According to ML-r2SCAN+rVV10, Ta3Br8 in P-3m1 has a vibrational free energy at 600 K of -178 meV/atom.
According to ML-r2SCAN meta-GGA, Be4As4P2N12O in P-1 has a vibrational free energy at 600 K of 29 meV/atom.
According to ML-r2SCAN+rVV10, Be5Sb2Te4 in I-4m2 has a vibrational free energy at 600 K of -108 meV/atom.
According to ML-r2SCAN+U, the cesium lead chromium fluoride CsPbCrF6 in Imma has a vibrational free energy at 600 K of -138 meV/atom.
According to ML-r2SCAN meta-GGA, the Y-Sn-Ru compound Y3Sn7Ru in P6_3/mmc has a vibrational free energy at 600 K of -216 meV/atom.
At the ML-r2SCAN+rVV10 level, the cesium copper niobium sulfide Cs2CuNbS4 in Fddd shows a vibrational free energy at 600 K of -181 meV/atom.
At the ML-r2SCAN meta-GGA level, VCoAgTe3S in P1 shows a vibrational free energy at 600 K of -189 meV/atom.
According to ML-r2SCAN+rVV10, W3SiSe2S6 in P3m1 has a vibrational free energy at 600 K of -88 meV/atom.
At the ML-r2SCAN meta-GGA level, C7H9N3O4 in P-1 shows a vibrational free energy at 600 K of 139 meV/atom.
At the ML-r2SCAN meta-GGA level, GeRu7O16 in Immm shows a vibrational free energy at 600 K of -16 meV/atom.
At the ML-r2SCAN meta-GGA level, Ba4V2PNO6 in P-4 shows a vibrational free energy at 600 K of -102 meV/atom.
At the ML-r2SCAN meta-GGA level, the magnesium chromium nitride Mg2CrN3 in P-1 shows a vibrational free energy at 600 K of -9 meV/atom.
According to ML-r2SCAN meta-GGA, In4Sb2S9 in P-3c1 has a vibrational free energy at 600 K of -165 meV/atom.
According to ML-r2SCAN+rVV10, C10H8MnN6O4S2 in P-1 has a vibrational free energy at 600 K of 92 meV/atom.
According to ML-r2SCAN meta-GGA, Ca12Hf5GeO24 in P-1 has a vibrational free energy at 600 K of -58 meV/atom.
At the ML-r2SCAN meta-GGA level, the titanium nickel germanide TiNiGe in Pnma shows a vibrational free energy at 600 K of -113 meV/atom.
According to ML-r2SCAN+rVV10, SnSc2Te4 in R-3m has a vibrational free energy at 600 K of -217 meV/atom.
According to ML-r2SCAN+rVV10, AlGa7Se2S14 in Cm has a vibrational free energy at 600 K of -122 meV/atom.
According to ML-r2SCAN meta-GGA, DyWN3 in Cmcm has a vibrational free energy at 600 K of -46 meV/atom.
At the ML-r2SCAN meta-GGA level, the strontium aluminum vanadium oxide Sr6Al5VO16 in C2/m shows a vibrational free energy at 600 K of -47 meV/atom.
At the ML-r2SCAN meta-GGA level, the molybdenum rhodium arsenide MoRhAs in F-43m shows a vibrational free energy at 600 K of -131 meV/atom.
At the ML-r2SCAN meta-GGA level, the potassium lanthanum oxide KLaO2 in R-3m shows a vibrational free energy at 600 K of -123 meV/atom.
At the ML-r2SCAN meta-GGA level, the barium yttrium indium oxide Ba2YIn2O8 in P-1 shows a vibrational free energy at 600 K of -100 meV/atom.
At the ML-r2SCAN+U level, Mn3In2FeO12 in Pmm2 shows a vibrational free energy at 600 K of -32 meV/atom.